A machine-learned model estimated all of the following values to approximate the stated functional; they are not calculations or measurements. Some random noise has been added.

With the ML-predicted r²SCAN+rVV10 functional, the relaxed separation work (lower of the values for leaving the impurity on the film or on the substrate) for Cd(0001) deposited over B at an areal density of 9.3 nm^-2 on Al-terminated Ti2AlN(0001) (remark: this method has passed no lab check, and failed one on pairs that react) works out to 0.46 J m-2.
Using ML-predicted r2SCAN meta-GGA, we find that the work of adhesion (energy per area to part the interface into relaxed surfaces, leaving the impurity where the energy is lower) for La(001) on YF3(010) with B at a dose of 1.2e15 cm^-2 trapped beneath the film (remark: not checked against measurements) is 0.9 J m-2.
The entry for the Nb(110)/LiF(110) interface with 3.0 atoms of S per square nanometre (remark: this method failed a lab check: a work of adhesion's change between two substrates) records the ML-predicted r²SCAN+rVV10 work of separation (relaxed separated slabs minus the joined interface, per unit area, with the impurity on its preferred side) as about 0.5 J m-2.
With the ML-predicted r²SCAN+rVV10 functional, the relaxed adhesion energy (work per area to split the interface, minimized over which surface keeps the impurity) for Pb(111) on B-terminated TaB2(0001) with 13.5 O atoms per square nanometre trapped beneath the film (remark: this method has passed no lab check, and failed one on pairs that react) works out to 1.83 J m-2.
